amorphous Te76Ti24 oxide by ML-r2SCAN+rVV10 (remark: a learned potential made the glass) -> energy of formation ΔE_f -1.60 eV/atom
a-Te-Se-Ge-Si (26 at.% Se, 20 at.% Ge and 15 at.% Si, balance Te) by ML-r2SCAN+rVV10 (remark: a learned potential made the glass) -> energy of formation ΔE_f -0.10 eV/atom
amorphous Hf70H30 at 2.627 g/cm³ by ML-r2SCAN+rVV10 (remark: a learned potential made the glass) -> energy of formation ΔE_f -0.07 eV/atom
amorphous silicon aluminum yttrium oxide (Si₀.₄₆Al₀.₄₅Y₀.₀₉O₁.₇₃) by ML-r2SCAN+rVV10 (remark: a learned potential made the glass) -> energy of formation ΔE_f -3.13 eV/atom
amorphous silicon phosphorus aluminum bismuth oxide (Si₀.₄₃P₀.₂₈Al₀.₂₅Bi₀.₀₄O₁.₉₉₅) by ML-r2SCAN+rVV10 (remark: a learned potential made the glass) -> energy of formation ΔE_f -2.80 eV/atom
Fe-Co-Zr amorphous alloy (38 at.% Co and 16 at.% Zr, balance Fe) by ML-r²SCAN (remark: a learned potential made the glass) -> energy of formation ΔE_f 0.00 eV/atom
amorphous niobium aluminum zirconium oxide (Nb₀.₆Al₀.₂₈Zr₀.₁₂O₂.₁₆) by ML-r2SCAN+rVV10 (remark: a learned potential made the glass) -> energy of formation ΔE_f -3.02 eV/atom
amorphous As29Ge14Sn13Te44 by ML-r2SCAN+rVV10 (remark: a learned potential made the glass) -> energy of formation ΔE_f 0.03 eV/atom
amorphous titanium aluminum oxide (Ti₀.₇₈Al₀.₂₂O₁.₈₉) by ML-r2SCAN+rVV10 (remark: a learned potential made the glass) -> energy of formation ΔE_f -3.28 eV/atom
amorphous silicon yttrium oxide (Si₀.₅₉Y₀.₄₁O₁.₇₉₅) by ML-r2SCAN+rVV10 (remark: a learned potential made the glass) -> energy of formation ΔE_f -3.34 eV/atom
amorphous Ge62Zr23Ca15 oxide by ML-r2SCAN+rVV10 (remark: a learned potential made the glass) -> energy of formation ΔE_f -2.38 eV/atom
amorphous Mo36P27Co37 by ML-r²SCAN (remark: a learned potential made the glass) -> energy of formation ΔE_f -0.19 eV/atom
amorphous yttrium tantalum oxide (Y₀.₇₄Ta₀.₂₆O₁.₇₆) by ML-r2SCAN+rVV10 (remark: a learned potential made the glass) -> energy of formation ΔE_f -3.66 eV/atom
a-Ti-H (32 at.% H, balance Ti, mass density 2.332 g cm⁻³) by ML-r2SCAN+rVV10 (remark: a learned potential made the glass) -> energy of formation ΔE_f -0.13 eV/atom
amorphous Al90Ta10 oxynitride with 41% N by ML-r2SCAN+rVV10 (remark: a learned potential made the glass) -> energy of formation ΔE_f -2.39 eV/atom
amorphous lanthanum silicon oxide (La₀.₇₂Si₀.₂₈O₁.₆₄) by ML-r2SCAN+rVV10 (remark: a learned potential made the glass) -> energy of formation ΔE_f -3.57 eV/atom
a-SiBON (31.9 at.% Si, 5.6 at.% B, 43.1 at.% O and 19.4 at.% N) by ML-r2SCAN+rVV10 (remark: a learned potential made the glass) -> energy of formation ΔE_f -2.22 eV/atom
amorphous yttrium tantalum zirconium lanthanum oxide (Y₀.₄Ta₀.₂₈Zr₀.₂La₀.₁₂O₁.₈₈) by ML-r2SCAN+rVV10 (remark: a learned potential made the glass) -> energy of formation ΔE_f -3.60 eV/atom
a-Se-Sb-Te (36 at.% Sb and 25 at.% Te, balance Se) by ML-r2SCAN+rVV10 (remark: a learned potential made the glass) -> energy of formation ΔE_f -0.11 eV/atom
a-Se-Ti-Sb (32 at.% Ti and 22 at.% Sb, balance Se) by ML-r2SCAN+rVV10 (remark: a learned potential made the glass) -> energy of formation ΔE_f -0.70 eV/atom
Ti-B-Co-Mo amorphous alloy (32 at.% B, 13 at.% Co and 10 at.% Mo, balance Ti) by ML-r²SCAN (remark: a learned potential made the glass) -> energy of formation ΔE_f -0.31 eV/atom
amorphous strontium niobium oxide (Sr₀.₉₄Nb₀.₀₆O₁.₀₉) by ML-r2SCAN+rVV10 (remark: a learned potential made the glass) -> energy of formation ΔE_f -2.92 eV/atom
Fe-Co-Al amorphous alloy (29 at.% Co and 11 at.% Al, balance Fe) by ML-r²SCAN (remark: a learned potential made the glass) -> energy of formation ΔE_f 0.00 eV/atom
amorphous niobium yttrium oxide (Nb₀.₅₅Y₀.₄₅O₂.₀₅) by ML-r2SCAN+rVV10 (remark: a learned potential made the glass) -> energy of formation ΔE_f -3.32 eV/atom
amorphous Hf51Ta42Ge7 oxide by ML-r2SCAN+rVV10 (remark: a learned potential made the glass) -> energy of formation ΔE_f -3.28 eV/atom
amorphous Zn71Ti29 oxynitride with 21% N by ML-r2SCAN+rVV10 (remark: a learned potential made the glass) -> energy of formation ΔE_f -1.89 eV/atom
a-Se-In-Ge (35 at.% In and 27 at.% Ge, balance Se) by ML-r2SCAN+rVV10 (remark: a learned potential made the glass) -> energy of formation ΔE_f -0.28 eV/atom
a-Se-P (7 at.% P, balance Se) by ML-r2SCAN+rVV10 (remark: a learned potential made the glass) -> energy of formation ΔE_f 0.09 eV/atom
amorphous Nb55S25Zn20 oxide by ML-r2SCAN+rVV10 (remark: a learned potential made the glass) -> energy of formation ΔE_f -2.46 eV/atom
a-Si₀.₃₀₁B₀.₆₉₉:H (17 at.% H, mass density 2.270 g cm⁻³) by ML-r2SCAN+rVV10 (remark: a learned potential made the glass) -> energy of formation ΔE_f 0.21 eV/atom
amorphous In84Sb10Al6 oxide by ML-r2SCAN+rVV10 (remark: a learned potential made the glass) -> energy of formation ΔE_f -1.86 eV/atom
amorphous W80Ba11Zr9 oxynitride with 47% N by ML-r2SCAN+rVV10 (remark: a learned potential made the glass) -> energy of formation ΔE_f -1.68 eV/atom